# Learned estimates of DFT results for possibly hypothetical materials

ML-r2SCAN meta-GGA run on glassy La22Zr78 (remark: a learned potential made the glass; the modulus is about 15% above a fully relaxed glass's) finished: Young's modulus of elasticity = 47 GPa
ML-r²SCAN+rVV10 run on Ga29Se43Te28 glass (remark: a learned potential made the glass) finished: Young's modulus of elasticity = 26 GPa
ML-r2SCAN meta-GGA run on glassy Nb74W26 (remark: a learned potential made the glass; the modulus is about 15% above a fully relaxed glass's) finished: Young's modulus of elasticity = 122 GPa
ML-r2SCAN meta-GGA run on glassy B25Fe67Zr8 (remark: a learned potential made the glass; the modulus is about 15% above a fully relaxed glass's) finished: Young's modulus of elasticity = 173 GPa
ML-r2SCAN meta-GGA run on amorphous Ni52Ti18Te21N9 (remark: a learned potential made the glass; the modulus is about 15% above a fully relaxed glass's) finished: Young's modulus of elasticity = 74 GPa
ML-r²SCAN+rVV10 run on Hf0.56Sr0.44OxNy glass (N/(N+O) = 0.25) (remark: a learned potential made the glass) finished: Young's modulus of elasticity = 90 GPa
ML-r2SCAN meta-GGA run on C8N58Ni34 glass (remark: a learned potential made the glass; the modulus is about 15% above a fully relaxed glass's) finished: Young's modulus of elasticity = 82 GPa
ML-r2SCAN meta-GGA run on glassy B10Co87Hf3 (remark: a learned potential made the glass; the modulus is about 15% above a fully relaxed glass's) finished: Young's modulus of elasticity = 161 GPa